Estimated by a model fitted to DFT

SiSe2(110) covered by Co2MnAl(100); surrogate r2SCAN+rVV10 (remark: this method failed a lab check: work of separation); separation work 1.17 J/m2